* Y$_{5}$S$_{2}$Te$_{2}$ [Cmce]: ML-r2SCAN+rVV10 formation enthalpy -1.67 eV/atom